| Compound | Theory | Remark | Effective work function (EWF) [eV] |
|---|---|---|---|
| crystalline NbGaC$_{2}$/a-ZrO$_{2}$ | ML-r2SCAN | a learned potential made the glass; this method failed a lab check | 3.96 |
| CdHf/a-ZrO$_{2}$ | ML-r2SCAN | a learned potential made the glass; this method failed a lab check | 3.68 |